Estimates, from a fitted model

For each compound: ML-estimated highest zone-center phonon frequency [cm⁻¹]; ML-estimated volume per atom [Å³ per atom]; ML-estimated Debye temperature [kelvin]
Ca₂Tl₂O₅ | 575, 14.14, 325
Sr₀.₈Ba₀.₂O | 338, 17.84, 382
TbNiH₃SeO₇ | 2233, 10.72, 382
CsRhC₂ | 1820, 24.9, 187
CdZnTi₂O₆ | 739, 11.14, 469
ZnHfF₆ | 649, 15.00, 284
NaCo₃H₄O₇ | 2132, 8.38, 528
In₃Se₄ | 207, 25.9, 178
RbGe₈ | 264, 23.3, 262
In0.39Ga0.61Sb | 221, 30.6, 237
K3Rb5Sc2Cl14 | 315, 31.1, 205
Cs₂ZnGeO₄ | 795, 18.91, 255
CuS₂Cl | 429, 21.4, 231
LuNa3O3 | 548, 14.27, 411
BiSeCl | 227, 27.4, 149
Si₁.₀₀₉₄Ge₀.₀₂₀₆Te | 367, 27.1, 228
NB₂ | 1521, 8.16, 1154
LaSi12 | 478, 18.95, 487
GeDy₄S₈ | 397, 21.6, 294
Ta₉Pd₁₂O₂₀F₂₉ | 874, 13.91, 283
Rb₂Zr₃TeBr₆Cl₁₂ | 347, 31.3, 145
In₂Ga₁₉As₁₅P₆ | 352, 22.4, 346
Hf₃CdO | 414, 17.48, 266
RuS₁.₈₄Se₀.₀₈ | 451, 14.82, 530